Crystal; Space group; Case; Functional; Remark; Result
monoclinic Na2LaBiS4; P2/m, monoclinic; -; ML-r2SCAN+rVV10; -; shear elastic modulus 27.5 GPa
monoclinic La2Y4Zn16Co2Pt; Cm, monoclinic; -; ML-r2SCAN; -; shear elastic modulus 33.6 GPa
triclinic ScV2In5Sb2 (001); P-1, triclinic; -; ML-r2SCAN; -; surface energy γ 0.62 J/m2
tetragonal TiAsH; P4/nmm, tetragonal; -; ML-rev-vdW-DF2; -; estimated band gap 0.00 eV
tetragonal NaAlPo2 (001); I-42d, tetragonal; -; ML-r2SCAN; -; E_vac − E_VBM 5.14 eV
amorphous Ta48Mg30Si22 oxide; -; -; an ML model of a learned potential; -; ρ_mass 5.34 g/cc
MgAsSe3; R-3; Se on Mg's site; ML-HSE06; further charges may be stable; (0/-1) CTL above the VBM 1.72 eV
amorphous Si78Al13La9 oxide; -; -; ML-HSE06; a learned potential made the glass; estimated E_g (with band tails) 5.81 eV
amorphous Hf69B31; -; -; ML-r2SCAN; a learned potential made the glass; mass density ρ_m 12.76 g/cc
amorphous Nd0.8Zr0.2O1.37N0.15 on GaN; -; -; ML-r2SCAN with hybrid band edges; "a learned potential made the glass; this method failed a lab check; 4f levels left out"; electron injection barrier 1.34 eV
Zr2Rh5GaB2; P4/mbm; -; ML-r2SCAN; -; shear elastic modulus 103 GPa
InGaAs2 (110)/VSb2 interface; -; -; ML-r2SCAN with HSE06 band edges; this method failed a lab check; n-type Schottky barrier height 0.03 eV